InAl7N8 (space group Pbcn) by ML-DFT-r2SCAN => ε(0) 8.9